{"formula": "Fm3̄m Xe (100) deposited on Amm2 BaTiO₃ (100)", "xc": "ML-r2SCAN+rVV10", "remark": "this method failed a lab check", "W_sep [J m-2]": 0.20}
{"formula": "Cmcm SrSn (010) deposited on Fm3̄m TaN (100)", "xc": "ML-r2SCAN+rVV10", "remark": "this method failed a lab check", "W_sep [J m-2]": 0.91}